These calculated values have been blurred a little, so none is exact

| formula | symmetry | case | functional | remark | result |
|---|---|---|---|---|---|
| monoclinic HfO2 | - | H interstitial and Ti occupying one Hf site on neighbouring sites | approximate HSE06 | - | binding energy (positive if they attract) (Ti_Hf(-2) + H_i(-1) → Ti_Hf–H_i(-3)) -0.4 eV |
| α-Al2O3 | - | Si at a site normally held by Al paired with Hf substituting for Al at nearest-neighbour distance | approximate HSE06 | Hf_Al–Si_Al(-4) can rearrange into a lower defect; some electrons of Hf_Al–Si_Al(-4) may be the host's own | thermodynamic charge transition level (-2/-4) from the valence band 7.74 eV |
| zinc-blende GaAs | - | Cu substituting for Ga as a nearest neighbour of the N-on-As substitution | approximate HSE06 | - | (-1/-2) level measured from the valence band maximum 0.96 eV |
| wurtzite AlN | - | nearest-neighbour pair of Zn substituting for Al and Be occupying one Al site | approximate HSE06 | - | binding energy, neutral complex from neutral partners 0.52 eV |
| 4H-SiC | P63mc | Mg substituting for Si and the Ga-on-Si substitution side by side | approximate HSE06 | - | -1/-2 thermodynamic level below the CBM 2.06 eV |
| wurtzite GaN | - | substitutional Fe on the Ga site paired with interstitial N at nearest-neighbour distance | approximate HSE06 | - | stabilization energy of the pair in Fe_Ga(0) + N_i(+2) → Fe_Ga–N_i(+2) 1.04 eV |
| β-Si3N4 | P63/m | C on N's site next to interstitial H | approximate HSE06 | - | binding energy (positive if they attract) (Fermi level at the valence band's top) -0.71 eV |
| α-quartz SiO2 | - | carbon at a silicon site beside a C_O substitution | approximate HSE06 | - | complex binding energy for total charge +1 4.51 eV |
| diamond | - | substitutional silicon on the carbon sublattice beside a nitrogen atom occupying a carbon site | approximate HSE06 | - | transition level above valence band (0/-1) 4.32 eV |
| bixbyite In2O3 | - | nearest-neighbour pair of N on the O sublattice and a single Si atom replacing In | approximate HSE06 | the host may rearrange around N_O–Si_In(+2) | energy released by the reaction N_O(+1) + Si_In(+1) → N_O–Si_In(+2) 0.68 eV |
| InGaZnO4 | P2/m | W on In's site next to Zn on Ga's site, an ordered alloy | approximate HSE06 | - | binding energy of the complex formed via W_In(+2) + Zn_Ga(-1) → W_In–Zn_Ga(+1) 0.51 eV |
| bulk hexagonal BN | - | Si at a B site beside C at a B site | approximate HSE06 | - | +1/0 charge-state transition energy above the VBM 2.48 eV |